Surrogate-model predictions for materials that may not exist.

[ML-DFT-r2SCAN] TiSr2NaH6 [Fm-3m]: electron effective mass = 1.15 m_e
[ML-DFT-r2SCAN] Al2O3–Au3Tc interface (remark: a learned potential made the glass): unrelaxed work of separation = 0.64 J/m²
[ML-r2SCAN+rVV10 with HSE06 band edges] Be2C (111)/AgScO2 (01-12) heterojunction, lattice match 4: valence offset (film less substrate) = 2.38 eV
[ML-r2SCAN+rVV10] Fm-3m Au(111) on Fm-3m CdO(100) (remark: this method failed a lab check): work of separation = 1.13 J/m²
[ML-HSE06 with spin–orbit coupling] In0.25Al0.75As0.3125P0.6875/MgS heterojunction, (110) orientation, at the in-plane lattice constant of GaAs (remark: this method failed a lab check): hole barrier from the first layer into the second = 2.15 eV
[ML-DFT-r2SCAN] Pd2Ca [P63/mmc]: formation energy = -0.69 eV/atom
[ML-DFT-r2SCAN] Zn-doped Pd at 500 K: free energy of segregation to grain boundaries = -0.12 eV
[ML-r2SCAN+rVV10] monolayer GaS on As(0001): unrelaxed work of separation = 0.22 J/m²
[ML-DFT-r2SCAN] La3Al5In4Pd5Pt [P-4m2]: predicted band gap = 0.00 eV
[ML-DFT-HSE06] CaSb2Te4 [R3m], Ga incorporated on the Sb sublattice (GaSb) (remark: further charges may be stable): transition level above valence band (+1/0) = 0.01 eV
[ML-DFT-HSE06] NpCuCsTe3 [Cmcm]: predicted band gap = 1.10 eV
[ML-r2SCAN+rVV10] Ag (111) on a Nb2O5 (100) (B-type pentoxide type) substrate (remark: this method failed a lab check): work of separation = 0.66 J/m²
[ML-DFT-r2SCAN] Nb2Cu4AgTe8Au [P-42m], (101) slab: ionization potential = 4.80 eV
[ML-r2SCAN+rVV10] amorphous Ge20Si38Te42 (remark: a learned potential made the glass): Young's modulus = 36.9 GPa
[ML-DFT-HSE06] Ge2SiO6 [C2/c], vanadium incorporated on the Ge sublattice (remark: further charges may be stable): transition level above valence band (+1/0) = 2.45 eV
[ML-DFT-r2SCAN] Rh6Pt6Ir4K3 [I4/mmm]: bulk modulus = 91 GPa
[ML-DFT-r2SCAN] MgCoO4B [Ccc2]: static dielectric constant = 9.2
[ML-r2SCAN on a learned potential's paths] In4C [I4/mmm], migration of the C interstitial, path: the easiest: migration barrier = 0.95 eV
[an ML model of the study of adsorption in HSE06 (starting from r2SCAN's structures)] Al2GaCo [Cm], (33-1) slab: adsorption energy of S by HSE06 = -1.84 eV
[ML-DFT-r2SCAN] ZrO2–Sc3Au interface, with 7 O/nm² at the interface (remark: a learned potential made the glass; this method failed a lab check): effective work function = 3.51 eV
[ML-r2SCAN+rVV10 with HSE06 band edges] Hg2GeO4 [Fddd], Ni incorporated on the Hg sublattice (NiHg) (remark: further charges may be stable): transition level above valence band (0/-1) = 2.73 eV
[ML-DFT-r2SCAN] La3Ge [P63/mmc], (10-10) slab: work function = 2.76 eV
[ML-r2SCAN with hybrid band edges] Ta0.9Si0.1O2.45 on WSe2 monolayer (remark: a learned potential made the glass; this method failed a lab check): electron barrier = 0.25 eV
[ML-HSE06 on a learned potential's paths] phenacite-type lithium molybdate, V_Li migration, ion charge: 2, path: the easiest: migration barrier = 0.69 eV